Machine-learning estimates for real and hypothetical materials.

[ML-r2SCAN+rVV10] Cr4GeTe8 in F-43m: shear-wave speed cs = 1.67 km/s
[ML-r²SCAN] Mn₈Nb₃Ta in P1: shear-wave speed cs = 3.40 km/s
[ML-r²SCAN] Ta4GePt in P4/mcc: shear-wave speed cs = 2.54 km/s
[ML-r²SCAN] Rh₁₂Sc in I4̄m2: shear-wave speed cs = 3.32 km/s
[ML-r²SCAN] Sr2As6O17 in P21: shear-wave speed cs = 2.84 km/s
[ML-r2SCAN+U] CrMgLiF₆ in C2: shear-wave speed cs = 3.49 km/s
[ML-r²SCAN] Ca4NbN4 in P-1: shear-wave speed cs = 3.56 km/s
[ML-r²SCAN] ScNb3N4 in Pm-3m: shear-wave speed cs = 4.60 km/s